A fitted model's guesses for known or invented materials (not first-principles results)

ML-r2SCAN+U gives HfWO4 (I41/amd) an energy of formation of -2.89 eV per atom.